Source of all values: a machine-learned model estimating the named method's output, not calculations or measurements. Some random noise has been added.

According to surrogate r2SCAN, the best-site segregation energy for an interstitial Au atom placed at the a-In0.9P0.1O1.6-on-Si (001) interface (remark: an idealized interface; a learned potential made the glass) equals -1.63 eV.
The interfacial dopant segregation energy for the a-Hf0.6Mg0.4O1.6/Si (001) heterointerface hosting interstitial Mo (remark: an idealized interface; a learned potential made the glass), according to surrogate r2SCAN, is -0.1 eV.
If surrogate r2SCAN is used for Sn on a host lattice site sitting between the MoNi4 film and the Si (111) surface (remark: an idealized interface), the resulting dopant segregation energy (positive if the dopant prefers the semiconductor interior to every interface site) is -0.1 eV.
Surrogate r2SCAN predicts the segregation energy (negative when the best interface site is more stable than a site inside the semiconductor) for one Cr atom in an interstitial position at the interface that Si (111) forms with IrGa (relaxed from COD 1523837) (remark: an idealized interface) to be -1.7 eV.
As for interstitial Sc at the plane of contact between CaBi2 and Si (001) (remark: an idealized interface), the segregation energy (energy change on moving the dopant from inside the semiconductor to its most stable interface site) with surrogate r2SCAN comes out at -1.5 eV.
